These calculated values have been blurred a little, so none is exact.

Note that the approximate DFT (r2SCAN) substitutional impurity energy on the germanium site in the bulk region of Si0.5Ge0.5, referenced to the principal interface site for thallium substituted for germanium or silicon at the interface of Si0.5Ge0.5 grown on Si(111) (at a coverage of 1.95 × 10¹⁴ atoms cm⁻²) (remark: the alloy is an ordered stand-in) is about 0.0 eV.
In the case of the Si0.5Ge0.5/Si(111) heterointerface (remark: the alloy is an ordered stand-in), the CBO (Si0.5Ge0.5 − Si) from approximate hybrid DFT (HSE06) is about 0.1 eV.
Applied to the W-vacancy pair (W(In)–V(Ga)) in InGaZnO4 (P2/m, ordered alloy) (remark: W_In–v_Ga(0) can rearrange into a lower defect; W_In–v_Ga can rearrange into a lower defect; the host may rearrange around v_Ga(0); v_Ga can rearrange into a lower defect), approximate hybrid DFT (HSE06) gives the binding energy (positive = bound) for neutral pair from neutral constituents as 5.6 eV.
The approximate DFT (r2SCAN) number for the segregation energy E_seg from the In0.25Ga0.75N interior of antimony substituted for nitrogen at the interface of In0.25Ga0.75N grown on GaN(0001) (at a coverage of 2.85 × 10¹⁴ atoms cm⁻²) is about -0.11 eV.
Note on the As-Sc pair (As(N)–Sc(Ga)) in wurtzite GaN (P63mc): transition level ε(+/0) measured from the VBM with approximate hybrid DFT (HSE06) is about 0.5 eV.
We consider an O monovacancy (V(O)) in HfO2 (Pca21), for which the approximate hybrid DFT (HSE06) transition level ε(0/−) measured from the VBM is about 5.5 eV.
Question: For Cd on Ga's site next to Cd on Ga's site in zinc-blende GaP (F-43m), what is the minimum energy found with respect to the nearest pair for charge -2 and defect–defect distance 5.45 Å in approximate DFT (r2SCAN)? Answer: -0.18 eV.
Approximate DFT (r2SCAN) puts the metastable transition level ε(0/−) measured from the VBM for the Ti-vacancy pair (Ti(Zr)–V(Zr)) in monoclinic ZrO2 (remark: the host may rearrange around Ti_Zr–v_Zr(0); Ti_Zr–v_Zr can rearrange into a lower defect) at about 1.1 eV.
